Calculated results with some random noise added

crystal & symmetry & case & functional & result \\
\hline
zircon (ZrSiO4) & - & one H atom in an interstitial position as a nearest neighbour of F on the O sublattice & approximate HSE06 & ε(0/-1) above the valence band maximum 6.51 eV \\
HfZrO4 & Pc & Ga_Hf-Y_Zr pair, an ordered alloy & approximate HSE06 & 0/-2 level, VBM-referenced 1.26 eV \\
rhombohedral LaAlO3 & - & N occupying one O site next to the Al vacancy & approximate HSE06 & binding energy (Fermi level at mid-gap) -1.04 eV \\
diamond cubic Si & Fd-3m & As_Si-Se_Si complex & approximate HSE06 & position of the +1/0 level above the VBM 1.16 eV \\